Estimated by a model fitted to DFT

At the ML-estimated HSE06 level, Ru migration by the interstitial mechanism in HfO2 (space group Pca21) (polar orthorhombic, charge +2) shows a migration barrier of 3.18 eV. At the estimated HSE06 level, a pair made of a Sb atom occupying a B lattice site and a B-site vacancy in c-BN (remark: shallow levels aren't counted) shows a transition level ε(0/-1) measured from the VBM of 2.79 eV. At the ML-estimated HSE06 level, Si on Ga's site next to interstitial Cu in zinc-blende GaAs (space group F-43m) (remark: shallow levels aren't counted) shows a transition level ε(+2/0) measured from the VBM of 0.88 eV. At the estimated HSE06 level, Ti on Zr's site next to interstitial Mn in monoclinic ZrO2 (space group P21/c) (remark: shallow levels aren't counted) shows a transition level ε(-1/-2) measured from the VBM of 4.85 eV. According to ML-HSE06, a pair made of a F interstitial and a K interstitial in 3C-SiC has an association energy (positive means attraction) for E_F = E_v + E_g/2 of 0.89 eV. According to estimated HSE06, a pair made of a Be atom occupying an Al lattice site and a Sc atom occupying an Al lattice site in wurtzite AlN has an association energy (positive means attraction) for neutral defects of 0.12 eV. At the ML-estimated HSE06 level, interstitial Ti (Ti_i) diffusion in zinc-blende ZnTe (space group #216) (triply positive) shows a migration barrier of 1.5 eV. According to surrogate HSE06, a pair made of a Li atom occupying a Ga lattice site and a Zn atom occupying a Ga lattice site in CuAu-type In0.5Ga0.5As (ordered alloy phase) (remark: shallow levels aren't counted) has a transition level ε(-2/-3) measured from the VBM of 0.61 eV.